{"compound": "Hf6Zr4Pb3O20", "space_group": "P1", "method": "ML-r²SCAN+U and HSE06", "below-gap reflectance": 0.17}
{"compound": "LaBi2PO7", "space_group": "P21/c", "method": "ML-hybrid DFT (HSE06)", "below-gap reflectance": 0.12}
{"compound": "BaPbS2", "space_group": "C2/c", "method": "ML-r²SCAN and r²SCAN+rVV10", "below-gap reflectance": 0.18}
{"compound": "Cu2MoS4", "space_group": "Cm", "method": "ML-r²SCAN and r²SCAN+rVV10", "below-gap reflectance": 0.22}
{"compound": "La6Ta4Se2O25", "space_group": "P63/mcm", "method": "ML-hybrid DFT (HSE06)", "below-gap reflectance": 0.11}
{"compound": "Rb2Co3Se4", "space_group": "Ibam", "method": "ML-r²SCAN and HSE06", "below-gap reflectance": 0.16}
{"compound": "PuSe2", "space_group": "P-3m1", "method": "ML-hybrid DFT (HSE06)", "below-gap reflectance": 0.26}
{"compound": "CoGd2SnO6", "space_group": "R3", "method": "ML-r²SCAN+U and HSE06", "below-gap reflectance": 0.12}
{"compound": "Ba2IrO4", "space_group": "P21/c", "method": "ML-r²SCAN and HSE06", "below-gap reflectance": 0.12}
{"compound": "Hf3NbO8", "space_group": "C2/m", "method": "ML-hybrid DFT (HSE06)", "below-gap reflectance": 0.14}
{"compound": "H16C13SNO3", "space_group": "P-1", "method": "ML-hybrid DFT (HSE06)", "below-gap reflectance": 0.067}
{"compound": "CaLaAgTe3", "space_group": "P21/m", "method": "ML-r²SCAN and r²SCAN+rVV10", "below-gap reflectance": 0.23}
{"compound": "La3TaCo2O12", "space_group": "P-1", "method": "ML-hybrid DFT (HSE06)", "below-gap reflectance": 0.16}
{"compound": "La2YNb3Se12", "space_group": "P212121", "method": "ML-DFT (r2SCAN)", "below-gap reflectance": 0.31}
{"compound": "NaSiGe6", "space_group": "Cmce", "method": "ML-DFT (r2SCAN)", "below-gap reflectance": 0.34}
{"compound": "Ti2Tl2SiGeO11", "space_group": "C2/m", "method": "ML-hybrid DFT (HSE06)", "below-gap reflectance": 0.14}
{"compound": "PtSeS", "space_group": "Pmn21", "method": "ML-DFT (r2SCAN)", "below-gap reflectance": 0.35}
{"compound": "lanthanum borate", "space_group": "P-1", "method": "ML-DFT (r2SCAN)", "below-gap reflectance": 0.09}
{"compound": "Sc6SeO12", "space_group": "R-3", "method": "ML-DFT (r2SCAN)", "below-gap reflectance": 0.13}
{"compound": "Ba3GeO5", "space_group": "R3m", "method": "ML-DFT (r2SCAN)", "below-gap reflectance": 0.09}
{"compound": "CsBiAs2O7", "space_group": "P42/mcm", "method": "ML-DFT (r2SCAN)", "below-gap reflectance": 0.10}
{"compound": "Ca5W4O16", "space_group": "P1", "method": "ML-r²SCAN+U and PBEsol+U", "below-gap reflectance": 0.15}
{"compound": "HgZnSe2", "space_group": "Pm", "method": "ML-r²SCAN and r²SCAN+rVV10", "below-gap reflectance": 0.24}
{"compound": "BaCr2O7", "space_group": "P21", "method": "ML-DFT (r2SCAN)", "below-gap reflectance": 0.08}